Machine-learning estimates for materials that may not exist:

[ML-r²SCAN+rVV10 with HSE06 band edges] V(110)/CaMoO4(112): electron barrier height = 0.60 eV
[ML-r²SCAN+rVV10 with HSE06 band edges] Ni(001)/NaTaO3(120): electron barrier height = 0.36 eV